ML-r2SCAN+rVV10 gives In7Sb24FS48 in #8 a theoretical density of 4.41 g/cm^3.